At the ML-r²SCAN level, scandium oxyorthosilicate in Pnnm (T/K = 300) shows a LTC along the c-axis of 7.8 W m⁻¹ K⁻¹. According to ML-r²SCAN, Sc3Pd4Ag in R-3m has a Pugh's ratio B/G of 5.31. At the ML-r2SCAN with HSE06 band edges level, P vacancy in LiSi2P3 in Cc (in the growth that favours it most) (remark: further charges may be stable) shows a defect formation energy of the +2 charge state for E_F at the valence band edge of 1.37 eV. According to ML-r2SCAN+rVV10, FrFeSe2 in C2/c (T/K = 300) has a median free path ℓ of the phonons that carry heat of 8.5 nm. At the ML-r2SCAN+rVV10 shifted to the HSE06 gap level, Ga4GeSb2Se in I-42m shows a static electronic birefringence of 0.059. According to ML-PBEsol, Cs3CaNb4(VO4)8 in P1 has a density of 3.53 g/cm3. At the ML-r2SCAN+rVV10 level, tetragonal In(001)/cubic AlAs(110) shows a shortest interatomic distance across the interface of 2.71 angstrom. According to ML-r²SCAN, La3Ga2Au in Cmmm has a C33 of 79 GPa.